# ML estimates for possibly hypothetical materials (not calculations)

| formula | symmetry | case | theory | remark | result |
|---|---|---|---|---|---|
| hafnium indium silver nitride (Hf<sub>4</sub>InAgN<sub>2</sub>) | P-6m2, #187 | - | ML-DFT-r2SCAN | - | formation energy -1.04 eV per atom |
| Al<sub>2</sub>Ca<sub>3</sub>O<sub>12</sub>Si<sub>3</sub> garnet | - | Zn<sub>Al</sub> | ML-r²SCAN with HSE06 band edges | further charges may be stable | (+/0) charge transition level above the VBM 0.90 eV |
| P63mc InN(11-20) on P312 SrGeTeO6(0001) | - | - | ML-r²SCAN+rVV10 with HSE06 band edges | - | valence band offset E<sub>v</sub>(InN) − E<sub>v</sub>(SrGeTeO<sub>6</sub>) 2.54 eV |
| C13H9BrO | Cc | (010) surface, from the bulk band edges | ML-DFT-r2SCAN | - | ionization energy 5.41 eV |
| AlB<sub>2</sub>K<sub>3</sub>Mg<sub>3</sub>O<sub>9</sub> | P2<sub>1</sub>3, #198 | (100) facet | ML-r²SCAN+U | - | ionization energy 4.33 eV |
| ClErO<sub>4</sub>Sb<sub>2</sub> | P4/mmm, #123 | Er<sub>Sb</sub>, in the growth limit that most favours this defect | ML-r²SCAN with HSE06 band edges | further charges may be stable | defect formation energy at mid-gap 0.76 eV |
| Ta<sub>4</sub>AlC<sub>3</sub>(0001) on top of TaB(010) | - | - | ML-r²SCAN+rVV10 | this method failed a lab check | work of separation per unit area 5.70 J m-2 |
| intermetallic Ni<sub>2</sub>VAu | Fm-3m, #225 | - | ML-DFT-r2SCAN | without LO-TO splitting | highest optical phonon frequency at Γ 226 cm^-1 |
| ZnTe<sub>0.625</sub>S<sub>0.375</sub>/In<sub>0.25</sub>Al<sub>0.75</sub>As<sub>0.8125</sub>P<sub>0.1875</sub> heterostructure, coherently strained to (001)-oriented MgS<sub>0.3125</sub>Se<sub>0.6875</sub> | - | - | ML-HSE06 + SOC | this method failed a lab check | valence band offset E<sub>v</sub>(ZnS<sub>0.375</sub>Te<sub>0.625</sub>) − E<sub>v</sub>(In<sub>0.25</sub>Al<sub>0.75</sub>As<sub>0.8125</sub>P<sub>0.1875</sub>) 0.07 eV |
| intermetallic Ti<sub>8</sub>Be<sub>4</sub>Zn<sub>3</sub>Ni<sub>15</sub> | P-42m, #111 | - | ML-DFT-r2SCAN | - | formation energy -0.40 eV per atom |
| chromium lithium vanadium fluoride (Cr<sub>2</sub>LiVF<sub>6</sub>) | R-3m, #166 | - | ML-DFT-HSE06 | - | high-frequency relative permittivity 2.55 |
| S in the Pt matrix (T = 550 K) | - | - | ML-DFT-r2SCAN | - | free energy change per solute atom on segregation from the bulk to grain boundaries -1.23 eV |